Estimates, from a fitted model

# ML-estimated c-axis lattice constant [Å]; ML-estimated modulus of rigidity [GPa]
tetragonal Ba2Ce0.8Mn0.2MoO6 (space group I4/m, No. 87) | 9.35 55
rhombohedral ErNaTe2 (space group R-3m, No. 166) | 22.40 20.0
Ti4.968Si2.648Al0.3528Fe0.0392 (space group P63/mcm) | 5.37 91
rhombohedral AsKS6Sn2 (space group R-3m, No. 166) | 19.28 13.8
hexagonal Mo0.9V0.1Se1.7Te0.32 (space group P6_3/mmc, No. 194) | 20.05 31.4
trigonal Nb0.4Si0.6S2 (space group P-3m1, No. 164) | 8.46 21.0
hexagonal AlOZr2 (space group P6_3/mmc, No. 194) | 12.98 80
hexagonal Ba3Ge4Nb6O26 (space group P-62m, No. 189) | 8.26 58